Q: What does ML-DFT-r2SCAN give for Hf2MnRh in P4/mmm?
A: The universal anisotropy index is 0.217.

Task: estimate the ML-DFT-r2SCAN result for Zn8Ni8Ge21Rh3 in #107.
Answer: states at the Fermi level 0.307 per eV per atom

Task: estimate the ML-r2SCAN+U result for Mn2HfO4 in #62 (temp. 300 K).
Answer: heat capacity weighted anharmonic linewidth percent of frequency 4.54

Task: estimate the ML-DFT-r2SCAN result for BiTaO4 in C2/c.
Answer: electron polaron binding 174 meV

Task: estimate the ML-DFT-r2SCAN result for Al2Zr3Ge4 in #62.
Answer: states at Fermi level 0.278 per eV per atom

Q: What does ML-DFT-r2SCAN give for Ca3Zn3Ni9Ag16Pd2 in Cm?
A: The absorption of a small sphere in water (700 to 1350 nm) is 5.23 μm²/μm³.

Q: What does ML-r2SCAN+rVV10 give for CaGe2N2 in #166?
A: The vibrational free energy (100 K) is 54.7 meV/atom.

Q: What does ML-DFT-r2SCAN give for SrCu2Al9 in #191?
A: The vibrational free energy (600 K) is -121 meV/atom.

Q: What does ML-r2SCAN+rVV10 give for CuMoTeO6 in #113?
A: The hole mass (in the ab plane) is 2.63 m_e.

Q: What does ML-DFT-r2SCAN give for Ce7YNb16Si16 in P422?
A: The absorption of a small sphere in water (700 to 1350 nm) is 4.94 μm²/μm³.

Task: estimate the ML-r2SCAN+rVV10 result for Pt(001) deposited on C(110) (diamond structure) (remark: this method failed a lab check).
Answer: contact angle 29 degrees

Q: What does ML-DFT-r2SCAN give for Re3PdSb2 in Pmc21?
A: The resistivity times mean free path is 30.5 ×10⁻¹⁶ Ω m².